Machine-learned estimates follow: all values approximate what the named method would give, and none is a calculation or measurement. Some random noise has been added.

What does surrogate r2SCAN give for the work of separation (relaxed, with the impurity staying on whichever surface gives the lower energy) of Ba(110)/N-ended antiperovskite-type Ti3AlN(001) with 1.62 ML of C between film and substrate (remark: not checked against measurements)? 2.09 J/m².
For the Sn(100)/Nb-ended 211 MAX-type Nb2AlC(0001) junction incorporating an amount of Mn equivalent to 1.10 ML (remark: not checked against measurements), surrogate r2SCAN gives the work of separation after relaxation as 2.9 J/m².
Here the work of separation (relaxed, with the impurity staying on whichever surface gives the lower energy) for B-ended NbB2(0001) (aluminium diboride structure) coated with Os(0001), with Cl impurities at 6.9e14 cm⁻² at the boundary (remark: not checked against measurements) is given by surrogate r2SCAN as about 0.01 J/m2.
Using surrogate r2SCAN, we find that the film-substrate work of separation (including relaxation, with the impurity remaining on the surface where it is more stable) for TiN(001) bonded to MgTiO3(10-14) (ilmenite structure) with H at 1/4 monolayer coverage in between (remark: not checked against measurements) is about 0.5 J/m2.
In surrogate r2SCAN+rVV10, the work of separation associated with Co(0001) on TiC(110) (rock salt structure) with an amount of H equivalent to 2/3 ML trapped beneath the film (remark: this method has passed no lab check, and failed one on pairs that react) is about 2.6 J/m².
The relaxed separation work (lower of the values for leaving the impurity on the film or on the substrate) that surrogate r2SCAN+rVV10 assigns to the W(110)/ScB2(10-11) (aluminium diboride structure) stack with 7.2e14 Cr atoms per square centimetre between the layers (remark: this method has passed no lab check, and failed one on pairs that react) is about 4.0 J/m².
Q: What is the surrogate r2SCAN relaxed work of adhesion for a layer of Au(111) on a substrate of zircon-type YVO4(100) with Cr impurities at 2.2e14 cm⁻² sandwiched between them (remark: not checked against measurements)? A: about 0.4 J/m2.
Applied to the Sb(0001)/MoO2(010) (tugarinovite structure) junction incorporating an amount of Cl equivalent to 1.86 ML (remark: not checked against measurements), surrogate r2SCAN gives the relaxed separation work as about 0.8 J/m².
In the surrogate r2SCAN description of Pt(111)/Pt-ended delafossite-type PtCoO2(0001) with Zr at 8.3 atoms per nm² between film and substrate (remark: not checked against measurements), the relaxed work of separation (impurity left on the energetically preferred surface) is about 5.1 J/m2.
The surrogate r2SCAN+rVV10 number for the relaxed separation work of the interface between Rh(111) and Ti-ended 312 MAX-type Ti3SiC2(0001) containing N at a coverage of 0.22 ML (remark: this method has passed no lab check, and failed one on pairs that react) is 4.60 J/m².
The value we adopt for the surrogate r2SCAN+rVV10 separation energy per unit area (after relaxation, impurity kept on the side that minimizes the energy) of Cr(110) bonded to anti-CdI2-type Ta2C(01-12) with F at a dose of 7.4e14 cm^-2 in between (remark: this method has passed no lab check, and failed one on pairs that react) is about 1.9 J/m².
Within surrogate r2SCAN+rVV10, the relaxed work of separation (cost per unit area of detaching the film, with the impurity on the more favourable face) for Be(0001) on rutile-type MgF2(101) with 9.8 atoms/nm² of B where the two meet (remark: this method failed a lab check: a work of adhesion's change between two substrates) comes to 0.26 J/m2.
The value we adopt for the surrogate r2SCAN+rVV10 work of separation after relaxation of a film of Tl(0001) on antifluorite-type Na2O(111) with 5.5 Mg atoms per square nanometre at the interface (remark: this method failed a lab check: a work of adhesion's change between two substrates) is about 0.92 J/m².
